## MgTiAuZn [F-43m], (100) surface
ML-r2SCAN results
adsorption energy of H2O by r2SCAN: -0.8 eV

## LaTmB4 [#191], (30-31) slab
ML-BEEF-vdW, on RPBE's structures results
adsorption energy of H by BEEF-vdW: -1.0 eV

## Y3ThPt49N18 [I4/m], (001) surface
an ML model of the study of adsorption in HSE06+D4 (starting from r²SCAN's structures) results
adsorption energy of OH by HSE06+D4: -0.3 eV

## Ag4TeS5 [#87], (001) slab
an ML model of the study of adsorption in HSE06 (starting from r²SCAN+rVV10's structures) results
adsorption energy of S by HSE06: 0.3 eV

## Nb3Al2V3Pd [#143], (10-11) slab
ML-RPBE results
adsorption energy of C by RPBE: 0.8 eV

## ZnNb2Sn [#225], (110) slab
ML-RPBE results
adsorption energy of N by RPBE: -1.7 eV

## Ra2MnRuO6 [#12], (201) slab
ML-RPBE results
adsorption energy of H by RPBE: -0.7 eV

## MgMo2Re2S8 [#44], (110) slab
an ML model of the study of adsorption in HSE06+D4 (starting from r²SCAN+rVV10's structures) results
adsorption energy of H by HSE06+D4: 0.2 eV

## CaAg2Sn2 [#129], (001) slab
an ML model of the study of adsorption in HSE06 (starting from r²SCAN's structures) results
adsorption energy of OH by HSE06: -0.6 eV

## CaSc3N4 [Cmmm], (021) surface
an ML model of the study of adsorption in HSE06 (starting from r²SCAN's structures) results
adsorption energy of H by HSE06: -1.9 eV

## PtCo3C [#221], (100) slab
ML-RPBE results
adsorption energy of CH3 by RPBE: 0.5 eV

## Cu2BTe3 [#44], (010) slab
an ML model of the study of adsorption in HSE06+D4 (starting from r²SCAN's structures) results
adsorption energy of OH by HSE06+D4: 0.6 eV

## AgLa2O2 [#139], (001) slab
ML-RPBE results
adsorption energy of OH by RPBE: -1.9 eV

## Sc3RuSi3 [#12], (021) slab
ML-RPBE results
adsorption energy of OH by RPBE: -1.8 eV

## PrSn3 [Pm-3m], (211) surface
ML-RPBE results
adsorption energy of O by RPBE: -0.2 eV

## FeCo4Al [C2/m], (203) surface
ML-RPBE results
adsorption energy of O by RPBE: -0.4 eV

## Hf11Ta3Ti2Ge3N12 [#87], (110) slab
ML-RPBE results
adsorption energy of H by RPBE: -0.5 eV

## LaAgIr2 [#63], (100) slab
ML-RPBE results
adsorption energy of S by RPBE: -2.3 eV

## Zr2Sn3 [#129], (110) slab
ML-RPBE results
adsorption energy of H by RPBE: -0.4 eV

## Ba4Sc3Ta2BO15 [P422], (310) surface
an ML model of the study of adsorption in HSE06+D4 (starting from r²SCAN's structures) results
adsorption energy of H by HSE06+D4: 0.1 eV

## RhGe [Pnma], (011) surface
ML-r2SCAN results
adsorption energy of C by r2SCAN: 3.5 eV

## CaBi2 [#63], (110) slab
ML-RPBE results
adsorption energy of OH by RPBE: -0.8 eV

## V5Ta4O14 [#38], (100) slab
ML-r2SCAN results
adsorption energy of H by r2SCAN: -0.6 eV

## YSiGa [Pnma], (101) surface
ML-r2SCAN results
adsorption energy of H by r2SCAN: -0.5 eV

## BaGe8NbGa26AlO5 [#107], (001) slab
ML-r2SCAN results
adsorption energy of OH by r2SCAN: -0.4 eV

## Sr2BeP2 [Ibam], (010) surface
an ML model of the study of adsorption in HSE06+D4 (starting from r²SCAN's structures) results
adsorption energy of S by HSE06+D4: -1.2 eV

## Ba3Hf2ZrO9 [#164], (01-14) slab
an ML model of the study of adsorption in HSE06+D4 (starting from r²SCAN's structures) results
adsorption energy of H2O by HSE06+D4: -1.1 eV

## HfZr2S2 [#71], (103) slab
ML-RPBE results
adsorption energy of OH by RPBE: -1.5 eV

## NdTi5Ni3Ru [#74], (011) slab
ML-r2SCAN results
adsorption energy of N by r2SCAN: -2.8 eV

## Sr2YAgS4 [#10], (100) slab
an ML model of the study of adsorption in HSE06 (starting from r²SCAN's structures) results
adsorption energy of H by HSE06: 1.2 eV

## CoPtSb6 [#12], (10-1) slab
an ML model of the study of adsorption in HSE06 (starting from r²SCAN+rVV10's structures) results
adsorption energy of CO by HSE06: -1.3 eV

## HfV2N [C2/m], (001) surface
ML-r2SCAN results
adsorption energy of F by r2SCAN: -2.7 eV